Surrogate-model predictions

Task: estimate the ML-HSE06 result for the Li_Al-Al_i pair in wurtzite AlN.
Answer: binding energy of the pair in charge state +2 4.13 eV

Task: estimate the surrogate DFT-HSE06 result for vanadium at an interstitial site adjacent to a germanium substitutional in carbon (C) [Fd-3m].
Answer: association energy (EF at the CBM, isolated defects minus complex) 1.24 eV

Task: estimate the estimated HSE06 result for substitutional Ca on the Ge site paired with the Zr-on-Ge substitution at nearest-neighbour distance in quartz-type GeO2.
Answer: complex binding energy, Ca_Ge(-2) + Zr_Ge(0) → Ca_Ge–Zr_Ge(-2) 0.12 eV

Task: estimate the surrogate HSE06 result for a nearest-neighbor pair of a C interstitial and In replacing a Mg atom in rock-salt MgO.
Answer: pair binding energy (In_Mg(+1) + C_i(+4) → In_Mg–C_i(+5)) -2.07 eV

Task: estimate the ML-estimated HSE06 result for Te on Si's site next to interstitial F in 4H-SiC [P63mc] (remark: shallow levels aren't counted).
Answer: position of the +1/-1 level above the VBM 2.65 eV

Q: What does estimated HSE06 give for a Li interstitial beside Y in place of one Mo atom in 2H-MoS2 [P63/mmc] (remark: shallow levels aren't counted)?
A: The ε(0/-1) referenced to the valence band edge is 0.3 eV.

Task: estimate the ML-estimated HSE06 result for the Ag_Si-Na_i pair in c-Si (remark: shallow levels aren't counted).
Answer: 0/-1 level, VBM-referenced 0.77 eV

Task: estimate the estimated r2SCAN result for the +3 state of interstitially diffusing Pd in α-Al2O3.
Answer: long-range migration barrier 3.21 eV

Q: What does ML-HSE06 give for Sc in place of one Hf atom beside Ga at a Hf site in HfZrO4 [Pc] (an ordered alloy)?
A: The binding energy (positive if they attract) (Fermi level at the conduction band's bottom) is -0.3 eV.

Task: estimate the surrogate HSE06 result for the nearest-neighbour pair of Be at an interstitial site and O substituting for Hf in HfO2 [Pca21].
Answer: binding energy for E_F pinned at the host's own trapped hole's level 0.01 eV

Task: estimate the surrogate HSE06 result for Y on the Ga sublattice in the first coordination shell of the La_Ga substitutional defect in wurtzite GaN (remark: shallow levels aren't counted).
Answer: transition level below conduction band (+1/0) 2.97 eV

Q: What does ML-estimated HSE06 give for the nearest-neighbour pair of I at a site normally held by O and Fe occupying one Zr site in monoclinic ZrO2?
A: The binding energy of the complex formed via Fe_Zr(0) + I_O(+1) → Fe_Zr–I_O(+1) is 1.27 eV.

Task: estimate the estimated DFT-HSE06 result for vanadium in an interstitial position adjacent to chlorine in an interstitial position in wurtzite zinc monoxide (remark: shallow levels aren't counted).
Answer: (4+/3+) charge transition level above the VBM 0.78 eV

Q: What does surrogate HSE06 give for the B_Al-H_i complex in zinc-blende AlAs [F-43m]?
A: The binding energy (positive if they attract) (between neutral defects) is 0.76 eV.

Q: What does ML-HSE06 give for B on Si's site next to Sn on Si's site in beta-Si3N4 [P63/m]?
A: The binding energy (positive if they attract) (B_Si(-1) + Sn_Si(0) → B_Si–Sn_Si(-1)) is 0.23 eV.

Q: What does ML-predicted HSE06 give for the Ge_Ga substitutional defect adjacent to substitutional C on the O site in beta-Ga2O3?
A: The Fermi-level-dependent binding energy at mid-gap is -0.49 eV.

Q: What does surrogate HSE06 give for interstitial Pd carrying total charge +2 in La2O3 [P-3m1] (hexagonal)?
A: The migration enthalpy is 1.12 eV.

Task: estimate the surrogate HSE06 result for a nearest-neighbor pair of a silicon atom occupying a lanthanum site and iron on the aluminum site in rhombohedral LaAlO3.
Answer: complex binding energy, Fe_Al(-1) + Si_La(-1) → Fe_Al–Si_La(-2) 0.39 eV

Task: estimate the ML-HSE06 result for a complex of one Mo atom in place of a host In atom and a single Be atom replacing In at nearest-neighbour separation in bixbyite In2O3 (remark: shallow levels aren't counted).
Answer: ε(+2/+1) measured down from the conduction band edge 0.54 eV

Task: estimate the estimated HSE06 result for a nearest-neighbor pair of a C_i interstitial and a nitrogen atom occupying an arsenic site in cubic GaAs.
Answer: binding energy associated with N_As(0) + C_i(-1) → N_As–C_i(-1) 1.14 eV

Q: What does ML-r2SCAN give for the Te interstitial in charge state +2 in Sc2O3 (bixbyite)?
A: The kinetic barrier to long-range diffusion is 1.51 eV.

Q: What does estimated HSE06 give for the O-on-Ge substitution next to N on the Ge sublattice in diamond-cubic Ge [Fd-3m] (remark: shallow levels aren't counted)?
A: The position of the 0/-1 level above the VBM is 0.68 eV.

Task: estimate the ML-r2SCAN result for P on interstitial sites carrying total charge +5 in SiO2 [P3221] (α-quartz).
Answer: energy barrier for diffusion (excluding formation) 1.93 eV

Task: estimate the estimated HSE06 result for a nearest-neighbor pair of substitutional boron on the nitrogen sublattice and substitutional arsenic on the nitrogen sublattice in bulk hexagonal BN.
Answer: charge-conserving binding energy for As_N(0) + B_N(0) → As_N–B_N(0) 1.18 eV